Estimates, from a fitted model

Columns: ML-estimated energy gap [eV]; ML-estimated Youngs modulus [gigapascals]; ML-estimated formation enthalpy [eV/atom]; ML-estimated fusion temperature [K]; ML-estimated volume per atom [Å^3]
Cs₂SeI₆ 1.30, 14.6, -0.77, 714, 43
Sr₀.₅₅Ho₀.₀₀₁MgSi₂.₄₄₉O₆ 7.63, 148, -3.25, 1593, 11.7
Cs₄SnPb₃Br₂.₇₆I₉.₂₄ 1.61, 18.4, -1.14, 791, 45
SmB₂N₃ 3.29, 211, -1.43, 1883, 10.6
PbSe₀.₉₉₆I₀.₀₀₄ 0.24, 67, -0.50, 1350, 29
zinc metaborate 6.36, 257, -2.52, 1615, 8.7
Co2.55Fe0.45Sn2S2 [R-3m] 0.19, 154, -0.38, 1188, 15.7
LiBiSe₂ (lithium bismuth selenide) 0.21, 52, -0.73, 1120, 24
TmAgZrS₄ (thulium silver zirconium sulfide) 1.79, 64, -1.63, 1595, 23
Rb2SiAs2 1.57, 23.9, -0.54, 1020, 32
AsSbTeS₂ [R-3m] 0.94, 45.7, -0.19, 759, 25
Ca₁.₈Sr₀.₂Ge₇O₁₆ 5.01, 108, -2.25, 1529, 12.1
Li₀.₀₆Zn₀.₈Ge₁.₂B₀.₉₄N₃ 3.89, 276, -0.58, 1587, 10.3
Ga2S0.12Te2.88 1.14, 43.4, -0.56, 1057, 31
Sr2GeS4 3.11, 47.8, -1.64, 1500, 25
MnCdSiAg₂S₅ 2.72, 49.4, -0.67, 1204, 22
AgGePS 1.73, 66, -0.22, 987, 21
LiTa₀.₉₆Nb₀.₀₄O₃ (lithium tantalum niobium oxide) 4.40, 206, -2.94, 1768, 10.6
In₂Ag₂Au₂S₃Cl₈ 2.46, 19.2, -0.66, 564, 26
SiAg₅Bi₃TeS₈ 1.07, 37.6, -0.33, 971, 23
Cs₄FeI₆ (cesium iron iodide) 2.87, 14.1, -1.40, 761, 48
terbium trihydride 2.51, 128, -0.63, 1385, 9.8
ZnHgC₄(OP)₄ 3.31, 29.0, -0.59, 757, 18.2
GdAl2.2Bi0.8B4O12 5.12, 201, -2.92, 1561, 9.8
Zn0.11Cd0.89Se 1.79, 45.5, -0.74, 1433, 27
HoOI 4.53, 61, -3.01, 1753, 23
CsIn₅Hg₄S₁₂ (cesium indium mercury sulfide) 2.09, 44.3, -0.63, 1067, 25
Li₀.₉Au₀.₁In₂CuSe₄ 1.32, 46.8, -0.71, 1172, 25
Na₀.₄₉Tl₀.₀₁GePb₁.₇₅S₄ 2.06, 40.1, -0.58, 1012, 25
K3Pr1.4Cr0.6P3S12 2.05, 30.6, -1.15, 1084, 26
Mo0.02Si0.98S2 2.69, 28.1, -0.84, 1263, 24
As₄Ru 0.31, 200, -0.31, 1322, 18.1